Surrogate-model predictions

Q: What does ML-r2SCAN+rVV10 give for P-3m1 MgI2(01-11) on Immm CsO(010)?
A: The work per unit area to separate the interface into two free surfaces is 0.57 J/m^2.

Q: What does ML-r2SCAN+rVV10 give for trigonal Ti$_{2}$O(0001) on a cubic LaB$_{6}$(111) substrate?
A: The work per unit area to separate the interface into two free surfaces is 4.09 J/m^2.

Q: What does ML-r2SCAN+rVV10 give for cubic CoSi$_{2}$(110) on a tetragonal Pt$_{3}$Ge(211) substrate?
A: The work per unit area to separate the interface into two free surfaces is 3.69 J/m^2.

Q: What does ML-r2SCAN+rVV10 give for Fd-3m Si(111) on Cmcm InVO4(010)?
A: The work per unit area to separate the interface into two free surfaces is 2.27 J/m^2.